At the ML-r2SCAN+rVV10 with HSE06 band edges level, a trigonal ThCu2P2(0001)/tetragonal CuAlS2(110) heterostructure shows a ΔEv (ThCu2P2 relative to CuAlS2) of 0.91 eV.